# Approximate values from a learned model for possibly hypothetical materials

[ML-r2SCAN+rVV10 with HSE06 band edges] Sn(100) in contact with KBr(001): n-type Schottky barrier = 2.71 eV
[ML-r2SCAN+rVV10] orthorhombic Pd2Au2MoTe5 (Cmcm, no. 63), (0 1 1) facet: E_vac − EF = 4.91 eV
[ML-r2SCAN+rVV10] tetragonal CuInGa4Te8 (P-42m, no. 111): CBM effective mass = 0.243 m0
[ML-r²SCAN] tetragonal Sc5Ga2Si (I4/mcm, no. 140), (2 1 1) facet: E_vac − EF = 3.49 eV
[ML-r²SCAN] rhombohedral Zr2GeSb (R-3m, no. 166), (10-14) facet: E_vac − EF = 4.09 eV
[ML-r²SCAN] rhombohedral TiMo6Mn (R-3m, no. 166), (0001) facet: r²SCAN ΔE_ads(H) = -0.85 eV
[ML-r²SCAN] film of crystalline Cr3Hf on a-SiO2 (remark: a learned potential made the glass; this method failed a lab check): Φm,eff = 3.66 eV
[ML-HSE06 with spin–orbit coupling] In0.8125Ga0.1875As/Al0.25Ga0.75As0.625Sb0.375 interface, (001) orientation, at the in-plane lattice constant of InP (remark: this method failed a lab check): conduction band offset (Al0.25Ga0.75As0.625Sb0.375 relative to In0.8125Ga0.1875As) = 0.73 eV
[ML-r2SCAN+rVV10] cubic Ti2MoCu (Fm-3m, no. 225), (3 3 1) facet: E_vac − EF = 4.16 eV
[ML-HSE06 with spin–orbit coupling] Si0.15625Ge0.84375/In0.5Ga0.5P interface, (001) orientation, at the in-plane lattice constant of Si0.25Ge0.75 (remark: this method failed a lab check): conduction band offset (In0.5Ga0.5P relative to Si0.15625Ge0.84375) = 0.11 eV
[ML-r²SCAN] hexagonal Hf (P6_3/mmc, no. 194), dilute Ga impurity: dissolution energy from the elemental solute = -0.61 eV
[ML-r²SCAN] tetragonal PbMoO4 (I4_1/a, no. 88), temperature: 300: mean κ_lat at 300 K with no phonon–isotope scattering (r2SCAN phonon BTE) = 1.28 W/mK